Properties predicted by machine learning (not calculations).

Task: estimate the ML-HSE06 result for Al₂BiBO₆ (P1̄).
Answer: estimated min. direct gap 4.81 eV